| Formula | Symmetry | System | Method | Remark | Result |
|---|---|---|---|---|---|
| KBaScPoO6 | R-3m | - | ML-DFT (r2SCAN) | - | bulk modulus B 127 GPa |
| Ti2RuO5 | C2/c | - | ML-r2SCAN+U | - | hole effective mass m_p* 2.82 m_0 |
| BSb | Fmm2, no. 42 | (001) facet, from the bulk band edges | ML-r2SCAN+rVV10 | - | ionization energy 4.54 eV |
| Rb4HgI6 | R-3c, no. 167 | - | ML-hybrid DFT (HSE06) | - | ε_∞ 3.39 |
| Li2TaNbSe4 | P-6m2, no. 187 | - | ML-HSE06+D3 | - | predicted bandgap energy 0.92 eV |
| NaGa2Se2(AsSe4) | C2/c, no. 15 | - | ML-DFT (r2SCAN) | - | effective mass of electrons 0.66 m_0 |
| HfMn10Fe2W3 | P-6, no. 174 | - | ML-DFT (r2SCAN) | - | predicted bandgap energy 0.00 eV |
| glassy (TiO2)0.93(Ta2O5)0.07 | - | - | ML-r2SCAN+rVV10 | a learned potential made the glass | Young's modulus (Y) 119 GPa |
| Fe2HfSe4 | C2/m, no. 12 | (021) facet | ML-r2SCAN+rVV10 | - | specific surface energy 0.44 J/m² |
| glassy Hf36Te41Se23 (at.%) | - | - | ML-DFT (r2SCAN) | a learned potential made the glass | zero-frequency dielectric constant 19.4 |
| Dy3Zn2Ga2N3 | I4/mmm | - | ML-DFT (r2SCAN) | - | bulk modulus B 118 GPa |
| Ca5O4Br2 | Ibam | - | ML-DFT (r2SCAN) | - | high-frequency dielectric constant ε_∞ (r2SCAN) 3.37 |
| La3MoAs5 | P21/m, no. 11 | (10-1) facet | ML-r2SCAN+rVV10 | - | E_vac − E_F 3.58 eV |
| (H3O)CFe5(HSO4)6(SO4)6 | Pc | - | ML-r2SCAN+U+rVV10 | - | shear modulus of elasticity 20.9 GPa |
| RhV2WO6 | R3, no. 146 | - | ML-hybrid DFT (HSE06) | - | predicted bandgap energy 1.15 eV |
| glassy Ta8Si62B30 (at.%, density 2.627 g/cm³) | - | - | ML-r2SCAN+rVV10 | a learned potential made the glass | Young's modulus (Y) 164 GPa |
| RuNi/a-ZrO2 interface | - | - | ML-DFT (r2SCAN) | a learned potential made the glass; this method failed a lab check | effective workfunction Φ_eff 4.46 eV |
| BaCu2Zn3 | Cmcm, no. 63 | diffusion of interstitial copper, path: the easiest | ML-r2SCAN on a learned potential's paths | - | migration energy ΔE_m 0.27 eV |
| LuCl3 | R-3c | - | ML-r2SCAN, averaged at 300 K, over all directions | - | average effective mass of holes 1.96 m_0 |
| Tl3AgTe2 | P21/c, no. 14 | rhodium substituting for silver | ML-hybrid DFT (HSE06) | further charges may be stable | E(0/−1) - E_VBM 0.68 eV |
| glassy Te76H24 (at.%, density 2.187 g/cm³) | - | - | ML-r2SCAN+rVV10 | a learned potential made the glass | formation energy 0.17 eV atom⁻¹ |
| Hf2Zr4Pb2CdN4 | P-6m2 | - | ML-DFT-PBEsol | - | shear modulus of elasticity 68 GPa |
| AlGa3N4 | P-43m, no. 215 | temperature: 300 | ML-DFT (r2SCAN) | - | average lattice thermal conductivity κ_L at room temperature without isotope scattering (Boltzmann transport equation, r2SCAN) 158 W m⁻¹ K⁻¹ |
| Hf2Si on a diamond (110) substrate | - | - | ML-r2SCAN with HSE06 band edges | this method failed a lab check | Schottky barrier height for electrons 4.30 eV |